Properties predicted by machine learning for real and hypothetical materials (not first-principles results)

AlGaAs (Al fraction 0.375)–InGaAs (In fraction 0.625) heterointerface, (001) orientation, at the in-plane lattice constant of InP
functional: ML-HSE06 + SOC
estimated E_g(Al0.375Ga0.625As): 1.18 eV

In0.75Ga0.25As0.5625P0.4375/InAs0.25P0.75 on In0.375Al0.625As(001)
functional: ML-HSE06 + SOC
estimated E_g(In0.75Ga0.25As0.5625P0.4375): 0.91 eV

In0.3125Ga0.6875As0.125Sb0.875–ZnTe heterointerface, (001) orientation, at the in-plane lattice constant of GaSb
functional: ML-HSE06 + SOC
estimated E_g(In0.3125Ga0.6875As0.125Sb0.875): 0.318 eV

GaAs–MgSTe (Te fraction 0.125) heterointerface, (001) orientation, at the in-plane lattice constant of AlP
functional: ML-HSE06 + SOC
estimated E_g(GaAs): 1.46 eV

SiGe (Ge fraction 0.90625)–SiSn (Sn fraction 0.0625) heterointerface, (110) orientation, at the in-plane lattice constant of Ge
functional: ML-HSE06 + SOC
estimated E_g(Si0.09375Ge0.90625): 0.76 eV

In0.0625Al0.6875Ga0.25Sb–In0.5Al0.5As0.9375P0.0625 heterointerface, (001) orientation, at the in-plane lattice constant of In0.5Ga0.5As
functional: ML-HSE06 + SOC
estimated E_g(In0.0625Al0.6875Ga0.25Sb): 0.90 eV

Ge–Si0.6875Ge0.25Sn0.0625 heterointerface, (001) orientation, at the in-plane lattice constant of Si
functional: ML-HSE06 + SOC
estimated E_g(Ge): 0.461 eV

In0.75Al0.25As0.3125P0.125Sb0.5625–CdMgSe (Cd fraction 0.1875) heterointerface, (110) orientation, at the in-plane lattice constant of ZnTe
functional: ML-HSE06 + SOC
estimated E_g(In0.75Al0.25As0.3125P0.125Sb0.5625): 0.61 eV